Surrogate-model predictions (not simulated directly):

| compound | space group | case | theory | result |
|---|---|---|---|---|
| praseodymium holmium tungsten carbide Pr₂HoWC₄ | #194 | (112̄2)-oriented surface | ML-r2SCAN | adsorption energy of OH by r2SCAN -2.58 eV |
| yttrium osmium oxide Y₅Os₂O₁₂ | #12 | - | ML-HSE06 | electronic permittivity 4.91 |